Values estimated by a neural network for real and hypothetical materials.

ML-r²SCAN+rVV10 with HSE06 band edges gives Ba₃V₂O₈ (0001) [R3̄m] on Ga₂O₃ (0001) [R3̄c] a valence offset (film less substrate) of -0.06 eV. ML-r²SCAN+rVV10 with HSE06 band edges gives NaBiO₃ (0001) [R3̄] on GaAs (110) [F4̄3m] a valence offset (film less substrate) of -2.14 eV. ML-r²SCAN+rVV10 with HSE06 band edges predicts that Cmc21 BaMgF4(010) on I-42d CuBSe2(101) has a valence offset (film less substrate) of -5.28 eV. ML-r²SCAN+rVV10 with HSE06 band edges gives LiOH (001) [P4/nmm] on Ge₂Sb₂Te₅ (0001) [P3̄m1] a valence offset (film less substrate) of -1.80 eV. ML-r²SCAN+rVV10 with HSE06 band edges predicts that F-43m GaSb(100) on I4/mmm BaO2(001) has a valence offset (film less substrate) of 2.14 eV. ML-r²SCAN+rVV10 with HSE06 band edges gives Pmc21 AlGaN2(100) [wurtzite (11-20)] on P42/mnm SnO2(100) a valence offset (film less substrate) of 1.15 eV. ML-r²SCAN+rVV10 with HSE06 band edges predicts that CdS (100) [F4̄3m] on ZnRh₂O₄ (110) [Fd3̄m], coincidence cell 2 has a valence offset (film less substrate) of -0.30 eV. ML-r²SCAN+rVV10 with HSE06 band edges gives BeSe (110) [F4̄3m] on Mg₃Nb₆O₁₁ (0001) [P3̄m1] a valence offset (film less substrate) of -2.24 eV. ML-r²SCAN+rVV10 with HSE06 band edges gives KNdTe₂ (101̄4) [R3̄m] on LaCuO₂ (011̄2) [R3̄m] (remark: 4f levels left out) a valence offset (film less substrate) of 1.51 eV. ML-r²SCAN+rVV10 with HSE06 band edges predicts that MgSb₂O₆ (100) [P4₂/mnm] on Cu₃TaSe₄ (110) [P4̄3m] has a valence offset (film less substrate) of -2.78 eV. ML-r²SCAN+rVV10 with HSE06 band edges predicts that LaOBr (001) [P4/nmm] on Zn₃P₂ (001) [P4₂/nmc] has a valence offset (film less substrate) of -3.91 eV. ML-r²SCAN+rVV10 with HSE06 band edges predicts that BaSnO₃ (110) [Pm3̄m] on ZnS (110) [F4̄3m] has a valence offset (film less substrate) of -1.91 eV. ML-r²SCAN+rVV10 with HSE06 band edges gives HgCdO₂ (111̄) [C2/m] on CuAlS₂ (110) [I4̄2d] a valence offset (film less substrate) of -0.93 eV. ML-r²SCAN+rVV10 with HSE06 band edges predicts that ZnTe (100) [F4̄3m] on SnF₃ (100) [Fm3̄m] has a valence offset (film less substrate) of 2.90 eV. ML-r²SCAN+rVV10 with HSE06 band edges predicts that TlBr (110) [Pm3̄m] on CaTe (100) [Fm3̄m] has a valence offset (film less substrate) of -1.24 eV. ML-r²SCAN+rVV10 with HSE06 band edges gives WS₂ (0001) [P6₃/mmc] on AlSb (100) [F4̄3m] a valence offset (film less substrate) of -0.64 eV. ML-r²SCAN+rVV10 with HSE06 band edges predicts that Zn₂SnO₄ (101) [Imma] [spinel (111)] on LaOBr (001) [P4/nmm] has a valence offset (film less substrate) of 2.15 eV. ML-r²SCAN+rVV10 with HSE06 band edges predicts that LiBr (100) [Fm3̄m] on CaWO₄ (001) [I4₁/a] has a valence offset (film less substrate) of 1.67 eV. ML-r²SCAN+rVV10 with HSE06 band edges gives LaFeO₃ (110) [Pnma] on MoSe₂ (0001) [P6₃/mmc], coincidence cell 2 a valence offset (film less substrate) of -0.86 eV. ML-r²SCAN+rVV10 with HSE06 band edges gives InBr (010) [Cmcm] on K₂Te (111) [Fm3̄m] a valence offset (film less substrate) of 0.43 eV. ML-r²SCAN+rVV10 with HSE06 band edges gives BaHBr (001) [P4/nmm] on CuScS₂ (112̄0) [P3m1] a valence offset (film less substrate) of -1.28 eV. ML-r²SCAN+rVV10 with HSE06 band edges predicts that Fm-3m BaSe(100) on F-43m AlAs(110) has a valence offset (film less substrate) of -0.53 eV. ML-r²SCAN+rVV10 with HSE06 band edges predicts that MoS₂ (0001) [P6₃/mmc] on ScVO₄ (100) [I4₁/amd] has a valence offset (film less substrate) of 2.98 eV. ML-r²SCAN+rVV10 with HSE06 band edges gives BN (0001) [P6₃/mmc] on CaSe (100) [Fm3̄m], coincidence cell 2 a valence offset (film less substrate) of -1.86 eV. ML-r²SCAN+rVV10 with HSE06 band edges gives MgV₂O₆ (101̄) [C2/m] on BiOI (001) [P4/nmm] a valence offset (film less substrate) of -1.72 eV. ML-r²SCAN+rVV10 with HSE06 band edges gives RbF (100) [Fm3̄m] on Pr₂O₃ (0001) [P3̄m1] (remark: 4f levels left out) a valence offset (film less substrate) of -2.63 eV. ML-r²SCAN+rVV10 with HSE06 band edges predicts that InSe (0001) [P6₃/mmc] on KH (100) [Fm3̄m] has a valence offset (film less substrate) of -0.74 eV. ML-r²SCAN+rVV10 with HSE06 band edges predicts that Amm2 BaTiO3(100) on Fdd2 Sr3P4(100) has a valence offset (film less substrate) of -2.87 eV. ML-r²SCAN+rVV10 with HSE06 band edges gives CdTe (110) [F4̄3m] on Si (100) [Fd3̄m] a valence offset (film less substrate) of -0.53 eV. ML-r²SCAN+rVV10 with HSE06 band edges gives YScO₃ (110) [Pnma] on CsHgF₃ (100) [Pm3̄m] a valence offset (film less substrate) of 0.90 eV. ML-r²SCAN+rVV10 with HSE06 band edges gives Gd₂O₃ (110) [Ia3̄] on AuBr (001) [P4₂/ncm] (remark: 4f levels left out) a valence offset (film less substrate) of -0.52 eV. ML-r²SCAN+rVV10 with HSE06 band edges predicts that LiF (100) [Fm3̄m] on CeO₂ (110) [Fm3̄m] has a valence offset (film less substrate) of -2.74 eV.